V₆PtH [Pm3̄, no. 200] | ML-DFT (r2SCAN) | states at Fermi level with spin-orbit coupling 0.97 per eV per atom
Mo₂AlSi₃ [P4mm, no. 99] | ML-DFT (r2SCAN) | states at Fermi level with spin-orbit coupling 0.393 per eV per atom
U₂Cu₄As₅ [I4/mmm, no. 139] | ML-DFT (r2SCAN) | states at Fermi level with spin-orbit coupling 0.431 per eV per atom
Ta12Nb8Au5S40 [P3] | ML-r2SCAN+rVV10 | states at Fermi level with spin-orbit coupling 0.295 per eV per atom
CuRhGa [P6̄2m, no. 189] | ML-DFT (r2SCAN) | states at Fermi level with spin-orbit coupling 0.361 per eV per atom
MoPt12Sn3 [P4/mmm] | ML-DFT (r2SCAN) | states at Fermi level with spin-orbit coupling 0.419 per eV per atom
CeNi2Cu2 [P4/nmm] | ML-DFT (r2SCAN) | states at Fermi level with spin-orbit coupling 0.87 per eV per atom
InLaAgGa [Amm2] | ML-DFT (r2SCAN) | states at Fermi level with spin-orbit coupling 0.394 per eV per atom